Estimates for ideal, clean interfaces

ML-r2SCAN+rVV10 gives cubic YMg(110) covered by cubic Cu(111) an interface separation energy of 2.77 J/m².

ML-r2SCAN+rVV10 predicts that orthorhombic PtGe₂(010) covered by orthorhombic Pd₂B(110) has an interface separation energy of 2.02 J/m².

ML-r2SCAN+rVV10 gives cubic LuNiSb(100) covered by cubic TbHg(111) (remark: this method failed a lab check: work of separation) an interface separation energy of 2.25 J/m².

ML-r2SCAN+rVV10 gives cubic Pt(100) covered by cubic LaRu₂(100) an interface separation energy of 4.55 J/m².

ML-r2SCAN+rVV10 predicts that Pm-3m LaSn3(110) on P4mm BaTiO3(100) (remark: this method failed a lab check: work of separation) has an interface separation energy of 1.41 J/m².

ML-r2SCAN+rVV10 predicts that tetragonal Ta₂Se(001) covered by hexagonal Ni₃N(10-11) has an interface separation energy of 1.76 J/m².

ML-r2SCAN+rVV10 predicts that rhombohedral KBiS₂(10-14) covered by hexagonal WC(10-10) (remark: this method failed a lab check: work of separation) has an interface separation energy of 0.84 J/m².

ML-r2SCAN+rVV10 predicts that trigonal La₂O₃(0001) covered by cubic VN(100) (remark: this method failed a lab check: work of separation) has an interface separation energy of 0.92 J/m².